| crystal | symmetry | system | theory | remark | result |
|---|---|---|---|---|---|
| V3Pd on AlGaSb2(001) | - | - | ML-r2SCAN | - | γ_int 0.65 J/m^2 |
| junction between Ge₀.₅Si₀.₅ and Ge on Si₀.₂₅Ge₀.₇₅(001) | - | - | ML-HSE06 + spin-orbit coupling | this method failed a lab check | conduction-band edge of the second layer above that of the first layer 0.29 eV |
| Zn3CrN4 | Pmn21 | Zn migration by the vacancy mechanism, charge: 2, path: the easiest | ML-HSE06 on a learned potential's paths | - | E_mig 1.17 eV |
| glassy indium tin hafnium oxide (In₀.₃₉Sn₀.₃₂Hf₀.₂₉O₁.₈₀₅) | - | - | ML-r2SCAN+rVV10 | a learned potential made the glass | density (d) 7.54 g/cm^3 |
| Zr₂Mo₂C₃ | #166 | - | ML-r2SCAN | - | bulk modulus 239 GPa |
| P2CaRh | Cmcm | - | ML-LDA | - | predicted E_gap 0.00 eV |
| (112̄0) Sr₉Ca₃Al₈H₄Pd₂₄ surface | #160 | - | ML-RPBE | - | ΔE_H (RPBE) -0.42 eV |
| ZnTe bilayer | - | - | ML-r2SCAN+rVV10 | this method failed a lab check | work of separation 0.287 J/m^2 |